Approximate values from a learned model for known or invented materials (not first-principles results)

Calculations on VSnF9 [I-4] with ML-r2SCAN+rVV10 yield a conduction-band effective mass along c of 17.9 m₀.

With ML-DFT (r2SCAN), we obtain for NdTaCrIn2O10 [Ibam] a conduction-band effective mass along c of 4.1 m₀.